Within ML-r²SCAN, a-Co74Nb13Sc13 (remark: a learned potential made the glass) is found to have a volumetric mass density of 7.78 g/cm^3.

Within ML-r²SCAN, a-Mn68Fe19B13 (remark: a learned potential made the glass) is found to have a volumetric mass density of 6.39 g/cm^3.

Within ML-r2SCAN+rVV10, melt-quenched amorphous Si0.71Hf0.29O1.634N0.244 (remark: a learned potential made the glass) is found to have a volumetric mass density of 4.29 g/cm^3.

Within ML-r2SCAN+rVV10, melt-quenched amorphous As24Te27Se49 (remark: a learned potential made the glass) is found to have a volumetric mass density of 4.84 g/cm^3.

Within ML-r2SCAN+rVV10, amorphous Si89Sr11 oxide (remark: a learned potential made the glass) is found to have a volumetric mass density of 2.52 g/cm^3.

melt-quenched amorphous (B2O3)0.352(GeO2)0.438(Nb2O5)0.211 was studied in ML-r2SCAN+rVV10 (remark: a learned potential made the glass), where its volumetric mass density equals 3.19 g/cm^3.

Within ML-r2SCAN+rVV10, amorphous Sn62B20Zn18 oxide (remark: a learned potential made the glass) is found to have a volumetric mass density of 5.82 g/cm^3.

Within ML-r2SCAN+rVV10, amorphous In53Al29Zr18 oxide (remark: a learned potential made the glass) is found to have a volumetric mass density of 5.65 g/cm^3.